Machine-learning estimates, not calculations

ML-HSE06 run on monoclinic HfO2, W_Hf substitutional defect as a nearest neighbour of the P_O substitutional defect (remark: shallow levels aren't counted) finished: transition level for +7/+5 relative to the VBM = 1.52 eV
estimated HSE06 run on β-Si3N4, nearest-neighbour configuration of a single Li interstitial and a single K atom replacing Si (remark: shallow levels aren't counted) finished: transition level above valence band (0/-1) = 1.74 eV
ML-HSE06 run on monoclinic ZrO2, Ga_Zr-Cl_i complex (remark: shallow levels aren't counted) finished: -1/-2 level, VBM-referenced = 3.91 eV
ML-predicted HSE06 run on CuAu-I ordered InGaAs2, nearest-neighbor pair of a Ta_In substitution and Sc at an In site, an ordered alloy (remark: shallow levels aren't counted) finished: thermodynamic charge transition level (+2/+1) from the valence band = 0.35 eV
ML-estimated HSE06 run on corundum (Al2O3), single Cl atom replacing O adjacent to a single Mo atom replacing Al (remark: shallow levels aren't counted) finished: location of ε(-2/-3) above the valence band edge = 7.87 eV
surrogate HSE06 run on bulk hexagonal BN, nearest-neighbour pair of one C atom in place of a host B atom and Lu occupying one B site (remark: shallow levels aren't counted) finished: -1/-2 ionization level above the VBM = 5.53 eV
ML-predicted HSE06 run on Si-I, Ag on the Si sublattice as a nearest neighbour of the Si monovacancy (remark: shallow levels aren't counted) finished: thermodynamic -1/-2 level above the valence band = 1.1 eV
ML-HSE06 run on wurtzite GaN, first-neighbour pair formed by one C atom in place of a host Ga atom and the Y_Ga substitutional defect (remark: shallow levels aren't counted) finished: thermodynamic +2/+1 level above the valence band = 0.35 eV
estimated HSE06 run on α-quartz SiO2, As_O-Zr_Si complex (remark: shallow levels aren't counted) finished: +2/+1 thermodynamic level (from VBM) = 1.64 eV
ML-estimated HSE06 run on 4H-SiC, nearest-neighbour configuration of the Ga_Si substitutional defect and a single N interstitial (remark: shallow levels aren't counted) finished: -1/-2 thermodynamic level (from VBM) = 2.67 eV
estimated HSE06 run on cubic Sc2O3, Al on Sc's site next to Ba on Sc's site (remark: shallow levels aren't counted) finished: position of the +2/+1 level above the VBM = 0.18 eV
ML-predicted HSE06 run on crystalline InGaZnO4, with Ga and Zn ordered in rows, Ge replacing a Ga atom next to Si on the O site (remark: shallow levels aren't counted) finished: ε(+5/+3) − E_V = 1.15 eV
ML-estimated HSE06 run on hafnon, HfSiO4, C on O's site next to a vacancy of O (remark: shallow levels aren't counted) finished: transition level above valence band (+3/+2) = 2.12 eV
estimated HSE06 run on rutile TiO2, complex of a K_i interstitial and a manganese interstitial (remark: shallow levels aren't counted) finished: location of ε(+3/+2) above the valence band edge = 2.23 eV
ML-predicted HSE06 run on HfZrO4 in Pc, Ga_Hf-In_Hf pair, an ordered alloy (remark: shallow levels aren't counted) finished: ε(0/-2) above the valence band maximum = 1.18 eV
ML-HSE06 run on cassiterite (SnO2), C substituting for Sn paired with substitutional Cl on the O sublattice (remark: shallow levels aren't counted) finished: +2/+1 ionization level above the VBM = 0.3 eV
ML-HSE06 run on diamond-cubic Ge in Fd-3m, Sb at a site normally held by Ge paired with an extra Li atom between lattice sites at nearest-neighbour distance (remark: shallow levels aren't counted) finished: position of the +2/0 level above the VBM = 0.64 eV
surrogate HSE06 run on 2H-MoS2, complex of a Cl interstitial and a K atom at an interstitial site (remark: shallow levels aren't counted) finished: thermodynamic charge transition level (+1/0) from the valence band = 0.75 eV
estimated HSE06 run on wurtzite AlN, nearest-neighbor pair of a Sn atom occupying an Al site and a Ge atom occupying an Al site (remark: shallow levels aren't counted) finished: +2/0 level, VBM-referenced = 3.91 eV
ML-HSE06 run on cubic diamond (C), hafnium replacing a carbon atom next to a S_C substitution (remark: shallow levels aren't counted) finished: ε(+1/0) above the valence band maximum = 3.23 eV
ML-estimated HSE06 run on zinc-blende ZnS, one Zr atom in place of a host Zn atom in the first coordination shell of Ag at a site normally held by Zn (remark: shallow levels aren't counted) finished: transition level above valence band (0/-1) = 2.68 eV